At the ML-r²SCAN+rVV10 level, Ca₁₃Sn₈Si₆P₂₂ [I4̄2m, #121] shows an electron effective mass of 0.6 m_e.
According to ML-r²SCAN+rVV10, SiAs₄Se₈ [F4̄3m, #216] has an electron effective mass of 0.21 m_e.
According to ML-r²SCAN+rVV10, Cu₂ZnSnO₄ [C2/m, #12] has an electron effective mass of 0.4 m_e.
At the ML-r²SCAN+rVV10 level, K₃Rb₆Ga₃Sb₂P₄ [Ibam, #72] shows an electron effective mass of 0.4 m_e.
At the ML-r²SCAN+rVV10 level, C8H13Sr2O5P [Pc] shows an electron effective mass of 3 m_e.
According to ML-r²SCAN+rVV10, Zn₅P₂O₂ [Ima2, #46] has an electron effective mass of 0.20 m_e.
According to ML-r²SCAN+rVV10, Cs₂K₅Rb₅I₁₂ [P2₁/c, #14] has an electron effective mass of 0.4 m_e.
At the ML-r²SCAN+rVV10 level, K3Au3I8 [C2/c] shows an electron effective mass of 0.5 m_e.